A fitted model's guesses for possibly hypothetical materials (not first-principles results):

Ca on α-Ga2O3(0001) was studied in ML-r2SCAN, where its interface energy equals -6.35 J/m².
the AlN (10-10)–WB2 interface was studied in ML-r2SCAN, where its interface energy equals 2.42 J/m².
Within ML-r2SCAN, Ta2B on GaN(0001) is found to have an interface energy of 1.26 J/m².
IrSn on CdS(10-10) was studied in ML-r2SCAN, where its interface energy equals 0.83 J/m².
TiNi2Ga on AlN(0001) was studied in ML-r2SCAN, where its interface energy equals 2.12 J/m².
TiN on Si(110), with segregated La was studied in ML-r2SCAN, where its interface energy equals 1.21 J/m².
Within ML-r2SCAN, the AlGaAs2 (110)–VN interface is found to have an interface energy of 0.92 J/m².
the ZnTe (001)–TaIr interface was studied in ML-r2SCAN, where its interface energy equals 1.40 J/m².
the AlSb (001)–AuGa interface was studied in ML-r2SCAN, where its interface energy equals 0.45 J/m².
Within ML-r2SCAN, the BAs (001)–YCu5 interface is found to have an interface energy of 0.31 J/m².
the InP (100)–ZrIr2 interface was studied in ML-r2SCAN, where its interface energy equals 0.40 J/m².
Within ML-r2SCAN, the O-terminated diamond (100)–ZrPt3 interface is found to have an interface energy of -1.87 J/m².